Machine-learning estimates, not calculations

- InGaZnO4 (P2/m, #10), substitutional S impurity at the O site complexed with a F interstitial, ordered alloy phase: ML-estimated HSE complex binding energy for S_O^+2 + F_i^-1 ⇌ (S_O–F_i)^+1 (> 0 is attractive) 1.77 eV
- 4H-SiC (P63mc), C on Si's site next to Te on C's site: ML-predicted HSE complex binding energy for EF = Ev + Eg/2 (> 0 is attractive) 1.45 eV
- monoclinic ZrO2 (P21/c, #14), substitutional Cl impurity at the O site complexed with a K interstitial: estimated HSE complex binding energy for neutral defects (> 0 is attractive) 0.56 eV
- 2H-WS2, substitutional Hf impurity at the W site complexed with a substitutional In impurity at the W site: estimated HSE complex binding energy for neutral defects (> 0 is attractive) 0.13 eV
- zinc-blende GaSb (F-43m, #216), substitutional N impurity at the Sb site complexed with a substitutional Na impurity at the Ga site: surrogate HSE complex binding energy for N_Sb^0 + Na_Ga^-2 ⇌ (N_Sb–Na_Ga)^-2 (> 0 is attractive) 0.94 eV
- wurtzite GaN, substitutional S impurity at the N site complexed with a vanadium interstitial: surrogate HSE complex binding energy for neutral defects (> 0 is attractive) 0.2 eV
- 2H-MoS2 (P63/mmc, #194), substitutional Li impurity at the Mo site complexed with a substitutional Sb impurity at the Mo site: ML-HSE complex binding energy for neutral defects (> 0 is attractive) 0.68 eV
- anatase TiO2 (I41/amd), Nb on Ti's site next to Si on Ti's site: ML-predicted HSE complex binding energy for Nb_Ti^+1 + Si_Ti^0 ⇌ (Nb_Ti–Si_Ti)^+1 (> 0 is attractive) 0.06 eV
- diamond cubic Si (Fd-3m, #227), Cl interstitial complexed with a Mn interstitial: ML-estimated HSE complex binding energy for Cl_i^+1 + Mn_i^+1 ⇌ (Cl_i–Mn_i)^+2 (> 0 is attractive) 0.53 eV
- h-BN, H interstitial complexed with a Mn interstitial: ML-HSE complex binding energy for neutral defects (> 0 is attractive) 3.98 eV
- corundum (Al2O3), substitutional Nb impurity at the Al site complexed with a substitutional Te impurity at the O site: estimated HSE complex binding energy for Nb_Al^+2 + Te_O^+2 ⇌ (Nb_Al–Te_O)^+4 (> 0 is attractive) -0.63 eV
- zinc-blende GaAs (F-43m, #216), substitutional C impurity at the As site complexed with a N interstitial: surrogate HSE complex binding energy for EF = Ev + Eg/2 (> 0 is attractive) 0.84 eV
- cuprite Cu2O, substitutional Fe impurity at the Cu site complexed with a substitutional Sn impurity at the Cu site: surrogate HSE complex binding energy for Fe_Cu^0 + Sn_Cu^0 ⇌ (Fe_Cu–Sn_Cu)^0 (> 0 is attractive) 0.42 eV
- baddeleyite-type HfO2, substitutional Na impurity at the Hf site complexed with a substitutional Sc impurity at the Hf site: estimated HSE complex binding energy for n-type limit, EF = Ec (> 0 is attractive) -0.55 eV
- cubic Y2O3 (Ia-3), Ti on Y's site next to Zr on Y's site: ML-predicted HSE complex binding energy for Ti_Y^-1 + Zr_Y^-1 ⇌ (Ti_Y–Zr_Y)^-2 (> 0 is attractive) 0.07 eV
- cubic Sc2O3 (Ia-3), Ti on Sc's site next to interstitial vanadium (V, which isn't a vacancy): ML-HSE complex binding energy for Ti_Sc^+1 + vanadium_i^+3 ⇌ (Ti_Sc–vanadium_i)^+4 (> 0 is attractive) -0.45 eV
- HfSiO4 (I41/amd), La on Hf's site next to N on O's site: ML-estimated HSE complex binding energy for La_Hf^-1 + N_O^-1 ⇌ (La_Hf–N_O)^-2 (> 0 is attractive) -0.7 eV
- zinc-blende Si0.5Ge0.5, substitutional K impurity at the Ge site complexed with a substitutional Ni impurity at the Ge site, ordered alloy phase: ML-predicted HSE complex binding energy for K_Ge^0 + Ni_Ge^0 ⇌ (K_Ge–Ni_Ge)^0 (> 0 is attractive) 1.06 eV
- ordered Hf0.5Zr0.5O2 (Pc, #7), substitutional Cd impurity at the Zr site complexed with a substitutional Ga impurity at the Hf site, ordered alloy phase: ML-HSE complex binding energy for Cd_Zr^-2 + Ga_Hf^-3 ⇌ (Cd_Zr–Ga_Hf)^-5 (> 0 is attractive) -0.58 eV
- alpha-quartz SiO2 (P3221, #154), Cu interstitial complexed with a F interstitial: ML-predicted HSE complex binding energy for Cu_i^+1 + F_i^-1 ⇌ (Cu_i–F_i)^0 (> 0 is attractive) 1.45 eV
- wurtzite AlN, substitutional Cl impurity at the N site complexed with a substitutional Mg impurity at the Al site: ML-predicted HSE complex binding energy for Cl_N^+2 + Mg_Al^-1 ⇌ (Cl_N–Mg_Al)^+1 (> 0 is attractive) 1.54 eV
- fluorite CaF2, substitutional N impurity at the F site complexed with the Ca vacancy: ML-estimated HSE complex binding energy for n-type limit, EF = Ec (> 0 is attractive) -1.48 eV
- monoclinic Ga2O3, substitutional In impurity at the Ga site complexed with a substitutional Zn impurity at the Ga site: ML-HSE complex binding energy for In_Ga^0 + Zn_Ga^-1 ⇌ (In_Ga–Zn_Ga)^-1 (> 0 is attractive) 0.02 eV
- sinoite (Si2N2O), substitutional F impurity at the O site complexed with a Co interstitial: ML-HSE complex binding energy for F_O^+1 + Co_i^+2 ⇌ (F_O–Co_i)^+3 (> 0 is attractive) -1.57 eV